These calculated values have been blurred a little, so none is exact

| compound | space group | case | method | remark | result |
|---|---|---|---|---|---|
| 4H-SiC | P63mc | nearest-neighbor pair of a P atom occupying a C site and Cl on the C site | approximate HSE06 | - | neutral-state association energy 0.24 eV |
| zircon-type ZrSiO4 | - | Y_Zr substitutional defect next to the F_O substitutional defect | approximate HSE06 | - | binding energy for F_O(+1) + Y_Zr(-1) → F_O–Y_Zr(0) 0.22 eV |
| α-quartz SiO2 | - | C occupying one O site immediately neighbouring C occupying one Si site | approximate HSE06 | - | binding energy in the neutral charge state 2.06 eV |
| wurtzite ZnO | P63mc | nearest-neighbour pair of the Zn vacancy and Sn occupying one Zn site | approximate HSE06 | - | Fermi-level-dependent binding energy at the valence band's top 0.85 eV |
| β-Ga2O3 | C2/m | nearest-neighbour configuration of the F_O substitutional defect and a single Ca atom replacing Ga | approximate HSE06 | - | neutral complex dissociation energy 4.34 eV |
| monoclinic HfO2 | - | C at a site normally held by O directly beside the F_i defect | approximate HSE06 | C_O–F_i(+4) can rearrange into a lower defect; C_O–F_i can rearrange into a lower defect; F_i can rearrange into a lower defect | stabilization energy of the pair in C_O(+5) + F_i(-1) → C_O–F_i(+4) 3.09 eV |
| Hf0.5Zr0.5O2 in hafnia's polar orthorhombic form, with Hf and Zr in alternate (001) planes | - | N on the O site paired with Y replacing a Hf atom | approximate HSE06 | N_O–Y_Hf(+1) is lower with its parts further apart | complex binding energy for total charge +1 0.69 eV |
| diamond cubic Si | Fd-3m | Pt substituting for Si next to a single Ge atom replacing Si | approximate HSE06 | - | binding energy with the Fermi level at the valence band's top 0.28 eV |
| m-ZrO2 | - | La occupying one Zr site adjacent to substitutional Y on the Zr site | approximate HSE06 | - | pair binding energy at total charge -2 -0.31 eV |
| C | Fd-3m | carbon interstitial paired with interstitial hydrogen | approximate HSE06 | - | complex binding energy with E_F at the conduction band's bottom 2.71 eV |
| tetragonal SrTiO3 | - | empty Sr lattice site paired with substitutional Al on the Ti site at nearest-neighbour distance | approximate HSE06 | sensitive to the host's soft mode; the perfect host can distort, which the reference lacks | binding energy of the -3 complex -0.06 eV |
| zinc-blende GaAs | - | substitutional As on the Ga site adjacent to Se at a site normally held by As | approximate HSE06 | - | association energy for As_Ga(0) + Se_As(+1) → As_Ga–Se_As(+1) 0.73 eV |
| fluorite CaF2 | - | first-neighbour pair formed by substitutional Na on the Ca site and the Y-on-Ca substitution | approximate HSE06 | the host may rearrange around Na_Ca–Y_Ca(-2); the host may rearrange around Y_Ca(-1) | association energy for Na_Ca(-1) + Y_Ca(-1) → Na_Ca–Y_Ca(-2) -0.34 eV |
| crystalline InGaZnO4, with Ga and Zn ordered in rows | - | F_i defect and Sn at a site normally held by In on neighbouring sites | approximate HSE06 | Sn_In–F_i(+2) can rearrange into a lower defect; Sn_In–F_i can rearrange into a lower defect; F_i can rearrange into a lower defect | binding energy (positive if they attract) (Fermi level at the valence band's top) -0.9 eV |
| zinc-blende CdTe | F-43m | In_Cd-Na_Cd pair | approximate HSE06 | - | Fermi-level-dependent binding energy at the valence band's top 0.2 eV |
| wurtzite AlN | - | nearest-neighbour configuration of a vacancy left by a missing N atom and Mg on the Al sublattice | approximate HSE06 | - | E_B (neutral) 5.36 eV |
| anatase (TiO2) | - | Mg substituting for Ti next to a H interstitial | approximate HSE06 | - | equilibrium binding energy at the conduction band's bottom 0.28 eV |
| 2H-MoS2 | P63/mmc | Ti_Mo-V_S complex | approximate HSE06 | - | neutral-state association energy -0.11 eV |
| cuprite (Cu2O) | - | vacancy left by a missing Cu atom directly beside the Mg-on-Cu substitution | approximate HSE06 | the host may rearrange around v_Cu(0) | E_B (neutral) 3.95 eV |
| zinc-blende GaP | F-43m | Ga vacancy and the H interstitial side by side | approximate HSE06 | v_Ga can rearrange into a lower defect | binding energy associated with v_Ga(-2) + H_i(+1) → v_Ga–H_i(-1) 2.25 eV |
| tetragonal SnO | - | Ga_Sn-Y_Sn pair | approximate HSE06 | - | binding energy of the 0 complex 0.52 eV |
| cubic BAs | - | As_B substitution paired with substitutional Be on the B sublattice | approximate HSE06 | - | stabilization energy of the pair in As_B(+1) + Be_B(-1) → As_B–Be_B(0) 0.57 eV |
| 2H-WSe2 | - | Nb on W's site next to a vacancy of Se | approximate HSE06 | - | Fermi-level-dependent binding energy at the valence band's top -0.04 eV |
| alpha-Al2O3 | R-3c | Hf at an Al site beside Cl replacing an O atom | approximate HSE06 | - | complex binding energy for total charge +2 -0.21 eV |